{"compound": "Pd3Ni5", "space_group": "P4/mmm, no. 123", "method": "ML-DFT-r2SCAN", "unscreened intraband plasma energy [eV]": 6.52}
{"compound": "InPt3", "space_group": "I4/mcm, no. 140", "method": "ML-DFT-r2SCAN", "unscreened intraband plasma energy [eV]": 4.02}
{"compound": "ordered Ba1.5Sr1.5LaSe2S2", "space_group": "Pmmn, no. 59", "method": "ML-DFT-r2SCAN", "unscreened intraband plasma energy [eV]": 2.51}
{"compound": "SrMg2Ga2", "space_group": "P-1", "method": "ML-DFT-r2SCAN", "unscreened intraband plasma energy [eV]": 4.31}
{"compound": "CuAcSbO", "space_group": "P4/nmm, no. 129", "method": "ML-DFT-r2SCAN", "unscreened intraband plasma energy [eV]": 3.42}
{"compound": "NiLa2Te", "space_group": "R-3m, no. 166", "method": "ML-r²SCAN+rVV10", "unscreened intraband plasma energy [eV]": 2.06}
{"compound": "Bi2In6Mn", "space_group": "Amm2, no. 38", "method": "ML-r²SCAN+rVV10", "unscreened intraband plasma energy [eV]": 3.74}
{"compound": "Pd4TiLa2Sb3", "space_group": "P-4m2, no. 115", "method": "ML-DFT-r2SCAN", "unscreened intraband plasma energy [eV]": 2.34}